Estimates for ideal, clean interfaces

Fm-3m ThSe(100) on P63/mmc Hf(10-11) by ML-predicted r²SCAN+rVV10 -> work of separation 2.14 J/m²
Pm-3m TmAu(111)/Pnma BaCu2Se2(101) interface by ML-predicted r²SCAN+rVV10 (remark: this method failed a lab check: work of separation) -> work of separation 2.04 J/m²
Cmcm TaB(111)/P6/mmm MgB2(10-11) interface by ML-predicted r²SCAN+rVV10 -> work of separation 4.03 J/m²
P4_132 Ta3Al2C(100)/Fm-3m Rb2SnCl6(100) interface by ML-predicted r²SCAN+rVV10 (remark: this method failed a lab check: work of separation) -> work of separation 0.78 J/m²
Fm-3m Ca(110) on Cmcm YGe(111) by ML-predicted r²SCAN+rVV10 -> work of separation 1.49 J/m²
Fm-3m PaAs(100)/P2_13 RhSi(100) interface by ML-predicted r²SCAN+rVV10 -> work of separation 2.35 J/m²
Fd-3m Ti2C(111)/P-3m1 CaI2(0001) interface by ML-predicted r²SCAN+rVV10 (remark: this method failed a lab check: work of separation) -> work of separation 0.39 J/m²
Pm-3m ScAl3(100)/P6_3/mmc Hf2S(0001) interface by ML-predicted r²SCAN+rVV10 -> work of separation 3.82 J/m²
I4_1md TaAs(103)/Fd-3m C(100) interface by ML-predicted r²SCAN+rVV10 (remark: this method failed a lab check: work of separation) -> work of separation 2.24 J/m²
P6/mmm AlB2(10-11) on Pbcn Rh2O3(001) by ML-predicted r²SCAN+rVV10 (remark: this method failed a lab check: work of separation) -> work of separation 3.64 J/m²
Pmc2_1 ScAlN2(010) [wurtzite (10-10)]/Pca2_1 ZrO2(100) interface by ML-predicted r²SCAN+rVV10 -> work of separation 2.05 J/m²
Pnma NiSi(001)/F-43m ZnSe(110) interface by ML-predicted r²SCAN+rVV10 (remark: this method failed a lab check: work of separation) -> work of separation 1 J/m²
P21/m V2O5(001) on P42/nmc ZrO2(001) by ML-predicted r²SCAN+rVV10 -> work of separation 0.45 J/m²
I4_1/amd Sn(100)/Pm-3m AuZn(110) interface by ML-predicted r²SCAN+rVV10 -> work of separation 1.4 J/m²
Cmcm TaB(010) on Fm-3m Ni(100) by ML-predicted r²SCAN+rVV10 -> work of separation 5.25 J/m²
Cmcm Hf3AlN(001)/P6_3/mmc Dy(10-11) interface by ML-predicted r²SCAN+rVV10 -> work of separation 2.71 J/m²
P63/mmc NiSb(10-10) on Cmcm CaAg(010) by ML-predicted r²SCAN+rVV10 -> work of separation 1.83 J/m²
P63/mmc Lu(10-10) on Fm-3m TiC(100) by ML-predicted r²SCAN+rVV10 -> work of separation 2.83 J/m²
Fm-3m ZrC(100)/P4/mcc NbTe4(100) interface by ML-predicted r²SCAN+rVV10 -> work of separation 0.85 J/m²
P6_3/mmc Ru2B3(10-12)/P6_3/mmc TaS2(0001) interface by ML-predicted r²SCAN+rVV10 -> work of separation 1.6 J/m²
P6_3/mcm Hf5Si3(10-11)/R-3m RbYS2(10-14) interface by ML-predicted r²SCAN+rVV10 (remark: this method failed a lab check: work of separation) -> work of separation 1.22 J/m²
R-3c InF3(10-11)/Fm-3m PbSe(100) interface by ML-predicted r²SCAN+rVV10 -> work of separation 0.84 J/m²
Sc(0001) on a CaWO4(001) (scheelite type) substrate by ML-predicted r²SCAN+rVV10 (remark: this method failed a lab check: a work of adhesion's change between two substrates) -> work of separation 2.02 J/m²
Pnma YScO3(110)/R-3c IrF3(01-12) interface by ML-predicted r²SCAN+rVV10 -> work of separation 2.19 J/m²
I4_1/amd Mo2N(100)/I4/mmm Y2BiO2(103) interface by ML-predicted r²SCAN+rVV10 -> work of separation 1.96 J/m²
Pm-3m TmIn3(100)/Fm-3m HoAs(100) interface by ML-predicted r²SCAN+rVV10 -> work of separation 1.29 J/m²
P-6m2 TaN(11-20)/Pbcn MgNb2O6(100) interface by ML-predicted r²SCAN+rVV10 (remark: this method failed a lab check: work of separation) -> work of separation 2.22 J/m²
F-43m BP(100)/F-43m CdSe(100) interface by ML-predicted r²SCAN+rVV10 -> work of separation 2.04 J/m²
La(001) on a LiGaO2(010) (β-NaFeO2 type) substrate by ML-predicted r²SCAN+rVV10 (remark: this method failed a lab check: a work of adhesion's change between two substrates) -> work of separation 2.23 J/m²
I4/mmm Bi2O2Se(103) on Pm-3m RbAu(110) by ML-predicted r²SCAN+rVV10 -> work of separation 0.59 J/m²
Pbca ZnAs(100) on I-42m Cu2ZnGeS4(001) by ML-predicted r²SCAN+rVV10 -> work of separation 0.65 J/m²
Pm-3m MgAu(110)/P6_3mc PbI2(0001) interface by ML-predicted r²SCAN+rVV10 (remark: this method failed a lab check: work of separation) -> work of separation 0.28 J/m²